Calculated results with some random noise added

* monoclinic HfO2 in P21/c, C on O's site next to S on O's site: approximate HSE (remark: C_O–S_O(+4) may not be converged; a level of C_O–S_O may be missing) E_bind for C_O (q = +4) + S_O (q = 0) → (C_O-S_O) (q = +4) (positive if bound) 1.13 eV
* wurtzite AlN in P63mc, Mg on Al's site next to a vacancy of N: approximate HSE E_bind for neutral pair from neutral constituents (positive if bound) 4.19 eV
* beta-Ga2O3 in C2/m, N on O's site next to a vacancy of O: approximate HSE E_bind for N_O (q = -1) + V_O (q = +2) → (N_O-V_O) (q = +1) (positive if bound) 1.45 eV
* monoclinic ZrO₂ in No. 14, Cl–Si defect pair (Cl_O–Si_Zr): approximate HSE (remark: Cl_O–Si_Zr(+5) can rearrange into a lower defect; Cl_O–Si_Zr(+5) may not be converged; the host may rearrange around Cl_O–Si_Zr(+5); the host may rearrange around Cl_O(+3)) E_bind for Fermi level at the host's own trapped hole's level (positive if bound) 0.86 eV
* ordered Hf₀.₅Zr₀.₅O₂ in No. 7, Al–N defect pair (Al_Zr–N_O), ordered arrangement of the alloy atoms: approximate HSE E_bind for neutral pair from neutral constituents (positive if bound) 1.6 eV
* wurtzite ZnO, Al–Cu defect pair (Al_Zn–Cu_Zn): approximate HSE E_bind for EF = Ev + Eg/2 (positive if bound) -0.16 eV
* C in No. 227, O–P defect pair (O_C–P_C): approximate HSE E_bind for n-type limit, EF = Ec (positive if bound) 5.31 eV
* 4H-SiC in P63mc, Be on Si's site next to interstitial F: approximate HSE (remark: Be_Si–F_i can rearrange into a lower defect) E_bind for Be_Si (q = -2) + Fᵢ (q = -1) → (Be_Si-Fᵢ) (q = -3) (positive if bound) -0.91 eV
* quartz (SiO₂) in No. 154, P–S defect pair (P_Si–S_O): approximate HSE E_bind for neutral pair from neutral constituents (positive if bound) 0.79 eV
* HfSiO4 in I41/amd, B on Si's site next to Ti on Hf's site: approximate HSE (remark: the host may rearrange around B_Si–Ti_Hf(+2)) E_bind for B_Si (q = +1) + Ti_Hf (q = +1) → (B_Si-Ti_Hf) (q = +2) (positive if bound) 0.15 eV
* beta-Si₃N₄, C–O defect pair (C_N–O_N): approximate HSE E_bind for EF = Ev + Eg/2 (positive if bound) 1.04 eV